Estimates for ideal, clean interfaces

the NbTe$_4$(110) [P4/mcc]/Ba$_2$PbO$_4$(110) [I4/mmm] interface was studied in ML-estimated r2SCAN+rVV10 (remark: this method failed a lab check: work of separation), where its interfacial work of separation equals 0.45 J/m2.

the Ti(0001) [P6$_3$/mmc]/La(100) [Fm-3m] interface was studied in ML-estimated r2SCAN+rVV10, where its interfacial work of separation equals 2.68 J/m2.